formula  symmetry  case  theory  remark  result
AgLiZnSnTe4  #82  iron substituting for tin  ML-r²SCAN+rVV10 with HSE06 band edges  further charges may be stable  ε(0/−) − E_v 0.34 eV
AgGaS2(101)/CuInS2(110) heterostructure  -  -  ML-r²SCAN+rVV10 with HSE06 band edges  -  ΔE_v (AgGaS2 relative to CuInS2) -0.54 eV
ML ZrS3 contacted by VTe2  -  -  ML-r²SCAN+rVV10 with HSE06 band edges  this method failed a lab check  barrier height Φ_Bn 0.27 eV
RuZnSn  I4/mmm  -  ML-DFT-r2SCAN  -  B_0 136 GPa
Pd(001) on NiSi(011) (MnP structure)  -  -  ML-r²SCAN+rVV10  this method failed a lab check  interface separation energy 4.16 J/m2
Zr2PtZn3  #63  -  ML-DFT-r2SCAN  -  plasma frequency ω_p 3.38 eV
ML h-BN contacted by HfTe2  -  -  ML-r²SCAN+rVV10 with HSE06 band edges  this method failed a lab check  barrier height Φ_Bn 3.75 eV
amorphous Nb35Te28Ca21Ti16 oxide  -  -  ML-r²SCAN+rVV10  a learned potential made the glass  modulus of elasticity in tension 66 GPa
a-Si-Sr-La-O (cation ratio Si:Sr:La = 58:37:5)  -  -  ML-DFT-r2SCAN  a learned potential made the glass  form. energy -3.14 eV/atom
ErMgCo3C6N8  #146  (10-10)-oriented surface, from the bulk band edges  ML-DFT-r2SCAN  4f levels left out  ionization potential (IP) 6.08 eV
amorphous iron-silicon-phosphorus (66 at.% Fe, 14 at.% Si and 20 at.% P)  -  -  ML-DFT-r2SCAN  a learned potential made the glass; the modulus is about 15% above a fully relaxed glass's  modulus of elasticity in tension 159 GPa
Hf (hafnium metal)  #194  dilute limit of Mo doping  ML-DFT-r2SCAN  -  solution energy referenced to the solute's elemental chemical potential 1.16 eV